{"formula": "KTa0.5Nb0.5O3/LaAl0.5In0.5O3 heterojunction, pseudomorphic on La0.5Y0.5ScO3(001)", "xc": "an ML model of a dielectric-dependent hybrid + SOC", "remark": "this method failed a lab check", "conduction band lineup (LaAl0.5In0.5O3 measured from KTa0.5Nb0.5O3) [eV]": 2.89}